Learned estimates of DFT results for possibly hypothetical materials:

According to ML-r2SCAN, Sb3Hf on amorphous Al2O3 (remark: a learned potential made the glass; this method failed a lab check) has an effective metal work function of 4.48 eV. According to ML-r²SCAN with HSE06 band edges, Br incorporated on the Se sublattice (Br(Se)) in YLiSe₂ [P2₁/c, No. 14] (remark: further charges may be stable) has an ε(0/-) − Ev of 2.80 eV. At the ML-r²SCAN+rVV10 level, I4/mcm W2B(001) on Pnma Ir2Si(100) (remark: this method failed a lab check) shows a work of separation of 6.03 J m-2. According to ML-r2SCAN, V₆Si₂Ge₄Sb₃S₃ [Amm2, No. 38] has a free-carrier plasma frequency of 1.65 eV.